{"formula": "MgTe2O5(001) (Pbcn) on top of Ru2B(101) (I4/mcm), fit 4", "xc": "ML-r²SCAN+rVV10", "shortest distance across [Å]": 1.97}
{"formula": "V3B4(001) (Immm) on top of TmN(100) (Fm-3m)", "xc": "ML-r²SCAN+rVV10", "shortest distance across [Å]": 1.99}
{"formula": "MgB2(10-11) (P6/mmm) on top of NbFeSb(100) (F-43m)", "xc": "ML-r²SCAN+rVV10", "shortest distance across [Å]": 2.02}
{"formula": "GeAsSe(001) (Pnna) on top of SiGe(110) (F-43m)", "xc": "ML-r²SCAN+rVV10", "shortest distance across [Å]": 2.45}
{"formula": "Fd-3m Bi2Ru2O7(100) on Pmc21 AlInN2(010) [wurtzite (10-10)]", "xc": "ML-r²SCAN+rVV10", "shortest distance across [Å]": 2.00}
{"formula": "PtCoO2(0001) (R-3m) on top of Si(111) (Fd-3m), fit 2", "xc": "ML-r²SCAN+rVV10", "shortest distance across [Å]": 2.26}
{"formula": "AlP(110) (F-43m) on top of AlInN2(010) (Pmc21) [wurtzite (10-10)]", "xc": "ML-r²SCAN+rVV10", "shortest distance across [Å]": 1.83}
{"formula": "Li2PdO2(001) (Immm) on top of Si(111) (Fd-3m)", "xc": "ML-r²SCAN+rVV10", "shortest distance across [Å]": 1.67}
{"formula": "ZnPtF6(01-12) (R-3) on top of Si3N4(0001) (P63/m)", "xc": "ML-r²SCAN+rVV10", "shortest distance across [Å]": 1.66}
{"formula": "PbS(100) (Fm-3m) on top of RuAs2(001) (Pnnm)", "xc": "ML-r²SCAN+rVV10", "shortest distance across [Å]": 2.37}
{"formula": "CdAs2(100) (I4122) on top of SrS2(112) (I4/mcm)", "xc": "ML-r²SCAN+rVV10", "shortest distance across [Å]": 2.48}
{"formula": "SrTiN2(001) (P4/nmm) on top of Cu3VSe4(100) (P-43m)", "xc": "ML-r²SCAN+rVV10", "shortest distance across [Å]": 1.85}
{"formula": "Zr3Te(110) (I-4) on top of Si3Ge(110) (P-4m2) [diamond structure (100)]", "xc": "ML-r²SCAN+rVV10", "shortest distance across [Å]": 2.57}
{"formula": "MgWO4(010) (P2/c) on top of Ca3AsN(001) (Pnma), fit 2", "xc": "ML-r²SCAN+rVV10", "shortest distance across [Å]": 2.29}
{"formula": "Fm-3m Li2S(111) on Fm-3m MgO(100)", "xc": "ML-r²SCAN+rVV10", "shortest distance across [Å]": 2.00}
{"formula": "Fm-3m DyH2(110) on R-3m RbTmS2(10-11)", "xc": "ML-r²SCAN+rVV10", "shortest distance across [Å]": 2.46}